Surrogate-model predictions

4H-SiC (P63mc), In-on-Si substitution next to a single Au atom replacing C by ML-estimated HSE06 → binding energy when E_F lies at the conduction band's bottom -0.79 eV
cubic Y2O3 (Ia-3), Be at an Y site paired with the O vacancy by ML-predicted HSE06 (remark: shallow levels aren't counted) → ε(+1/0) measured down from the conduction band edge 1.81 eV
rutile GeO2, S on the O sublattice and the Cr interstitial side by side by ML-HSE06 (remark: shallow levels aren't counted) → +5/+3 thermodynamic level below the CBM 3.56 eV
alpha-quartz SiO2 (P3221), Ca_Si-F_i pair by ML-predicted HSE06 (remark: shallow levels aren't counted) → depth of the -2/-3 level below the CBM 3.33 eV
zinc-blende GaSb, Te at a Sb site next to an extra, interstitial H atom by surrogate HSE06 → complex binding energy for total charge +2 -0.19 eV
monoclinic HfO2, B replacing a Hf atom paired with a Na_i interstitial by ML-predicted HSE06 → reaction energy gain for B_Hf(0) + Na_i(+1) → B_Hf–Na_i(+1) 1.22 eV
alpha-SnO (P4/nmm), Ge on Sn's site next to interstitial C by estimated HSE06 → binding energy of the neutral pair 0.43 eV
cubic In2O3, Nb substituting for In immediately neighbouring an extra Co atom between lattice sites by estimated HSE06 (remark: shallow levels aren't counted) → +3/+2 level, VBM-referenced 2.42 eV